Calculated results with some random noise added

hexagonal GaN, nearest-neighbour pair of the In_Ga substitutional defect and Al at a site normally held by Ga | approximate HSE06 | binding energy (positive if they attract) (Al_Ga(0) + In_Ga(0) → Al_Ga–In_Ga(0)) -0.2 eV
polar orthorhombic HfO2, Ta atom occupying a Hf site next to an Y_Hf substitution | approximate HSE06 | binding energy (positive if they attract) (Ta_Hf(+1) + Y_Hf(0) → Ta_Hf–Y_Hf(+1)) 0.5 eV
α-Al2O3, gallium on the aluminum site paired with substitutional lanthanum on the aluminum sublattice | approximate HSE06 | fixed-charge binding energy (q = 0) -0.01 eV
3C-SiC in F-43m, B on the C sublattice immediately neighbouring P occupying one Si site | approximate HSE06 | binding energy evaluated at mid-gap 1.33 eV